Surrogate-model predictions

At the surrogate HSE06 level, one Au atom in place of a host C atom in the first coordination shell of P substituting for C in 4H-SiC shows a complex binding energy with E_F at mid-gap of 0.58 eV.
According to surrogate HSE06, a nearest-neighbor pair of Si in place of one O atom and La on the Hf site in polar orthorhombic HfO2 has a binding energy with the Fermi level at the host's own trapped hole's level of 0.85 eV.
At the estimated HSE06 level, a Si_Al substitution next to a Ti_Al substitution in θ-Al2O3 in C2/m shows a binding energy of the +2 complex of -0.45 eV.
At the ML-predicted HSE06 level, one C atom in place of a host O atom adjacent to an interstitial H atom in sinoite (Si2N2O) shows a binding energy (positive if they attract) (C_O(-2) + H_i(+1) → C_O–H_i(-1)) of 4.4 eV.
At the estimated HSE06 level, F on O's site next to Re on Sn's site in rutile SnO2 shows a binding energy (positive if they attract) (Fermi level at the valence band's top) of -1.17 eV.
At the ML-HSE06 level, B occupying one Ga site next to interstitial O in wurtzite GaN shows a binding energy for B_Ga(0) + O_i(+1) → B_Ga–O_i(+1) of 1.16 eV.
At the ML-HSE06 level, the F_As-S_As pair in zinc-blende BAs shows a binding energy (positive if they attract) (F_As(-2) + S_As(+1) → F_As–S_As(-1)) of 1.7 eV.
According to surrogate HSE06, a nearest-neighbor pair of Sn replacing a Si atom and Li at a Si site in α-quartz SiO2 has an energy gain upon Li_Si(-1) + Sn_Si(0) → Li_Si–Sn_Si(-1) of 1.25 eV.